Values estimated by a neural network for real and hypothetical materials (not simulated directly).

Task: estimate the ML-r2SCAN+rVV10 with HSE06 band edges result for a hexagonal AuSn(10-11)/cubic ScF3(110) Schottky contact (remark: this method failed a lab check).
Answer: n-type barrier height 2.05 eV